compound & symmetry & case & theory & median group speed of heat-conducting phonon modes [km s⁻¹] \\
\hline
hexagonal SnK2Si3O9 & P63/m & T/K = 300 & ML-DFT-r2SCAN & 2.98 \\
MoTe2O5 & P21/c & at 300 K & ML-DFT-r2SCAN & 1.96 \\
triclinic SiGePd2Se2S4 & P-1 & T/K = 300 & ML-r²SCAN+rVV10 & 2.09 \\
Bi2SeO6 & P21/c & at 300 K & ML-DFT-r2SCAN & 1.78 \\
triclinic Mg3Dy6B7BrO22 & P-1 & T/K = 300 & ML-DFT-r2SCAN & 2.91 \\
triclinic SnZrCaO5 & P-1 & T/K = 300 & ML-DFT-r2SCAN & 2.83 \\
NaLu(SO4)2 & P21/m & at 300 K & ML-DFT-r2SCAN & 2.27 \\
hexagonal AgCe3SiS7 & P63 & T/K = 300 & ML-DFT-r2SCAN & 2.34 \\
triclinic GaAlTi2La2O12 & P1 & T/K = 300 & ML-DFT-r2SCAN & 2.81 \\
monoclinic LaSr2SbSeO8 & P21/c & T/K = 300 & ML-DFT-r2SCAN & 2.59 \\
triclinic CuBa2TeO6 & P-1 & T/K = 300 & ML-DFT-r2SCAN & 2.30 \\
Pr5C2Br9 & P21/c & at 300 K & ML-r²SCAN+rVV10 & 1.54 \\
monoclinic MgCa2B12O21 & Pm & T/K = 300 & ML-DFT-r2SCAN & 3.22 \\
tetragonal Zn2SiS4 & I-42m & T/K = 300 & ML-DFT-r2SCAN & 2.90 \\
trigonal CuSbTe2 & P3m1 & T/K = 300 & ML-DFT-r2SCAN & 1.57 \\
orthorhombic Li4BiH4RhF4 & Cmm2 & T/K = 300 & ML-DFT-r2SCAN & 2.06 \\